Machine-learning estimates, not calculations

With ML-DFT-HSE06, we obtain for the Te–Ca complex (Te_{O}–Ca_{In}) in bixbyite indium(III) oxide a complex binding energy for (Ca_{In}–Te_{O})^• formed from Ca_{In}′ + Te_{O}^•• (positive means attraction) of 1.43 eV. With estimated DFT-HSE06, we obtain for the Ga–Be complex (Ga_{Hf}–Be_{Zr}) in HZO in Pc (an ordered alloy) a complex binding energy for (Be_{Zr}–Ga_{Hf})^• formed from Be_{Zr}^• + Ga_{Hf}^× (positive means attraction) of 1.21 eV. With ML-DFT-HSE06, we obtain for the Mn–P complex (Mn_{i}–P_{Al}) in corundum (aluminum oxide) a complex binding energy for (P_{Al}–Mn_{i})′′′′ formed from P_{Al}′′′′ + Mn_{i}^× (positive means attraction) of 2.45 eV. Calculations on the K–N complex (K_{i}–N_{As}) in zinc blende gallium arsenide in F-43m with surrogate DFT-HSE06 yield a complex binding energy for Fermi level at the valence band maximum (positive means attraction) of -0.03 eV. Calculations on As on B's site next to Ca on B's site in h-BN in P63/mmc with ML-predicted DFT-HSE06 yield a complex binding energy for (As_{B}–Ca_{B})^•• formed from As_{B}^•• + Ca_{B}^× (positive means attraction) of 1.06 eV. Calculations on Ni on Si's site next to interstitial Cl in Si2N2O in Cmc21 with ML-DFT-HSE06 (remark: shallow levels aren't counted) yield a charge-state transition level (−1/−2) referenced to the VBM of 4.03 eV. Calculations on the Li–Sb complex (Li_{i}–Sb_{Ga}) in monoclinic gallium(III) oxide with ML-predicted DFT-HSE06 yield a complex binding energy for Fermi level in the middle of the gap (positive means attraction) of -0.68 eV. With surrogate DFT-HSE06, we obtain for Sc on Hf's site next to interstitial N in monoclinic HfO2 in P21/c a complex binding energy for neutral pair from neutral constituents (positive means attraction) of 2.57 eV. Calculations on Ti on Ga's site next to Zn on Ga's site in wurtzite GaN in P63mc with ML-DFT-HSE06 yield a complex binding energy for neutral pair from neutral constituents (positive means attraction) of 3.14 eV. Calculations on the Zr–S complex (Zr_{i}–S_{O}) in m-zirconium dioxide with ML-DFT-HSE06 yield a complex binding energy for (S_{O}–Zr_{i})′ formed from S_{O}^× + Zr_{i}′ (positive means attraction) of 0.59 eV. Calculations on the Zr–Ga complex (Zr_{W}–Ga_{W}) in 2H-tungsten disulfide with estimated DFT-HSE06 (remark: shallow levels aren't counted) yield a charge-state transition level (0/−1) referenced to the VBM of 0.16 eV. Calculations on migration of the P_{Ge}–V_{Ge} pair in diamond-cubic germanium (q=-2) with estimated DFT-r2SCAN yield a migration barrier of 1.32 eV.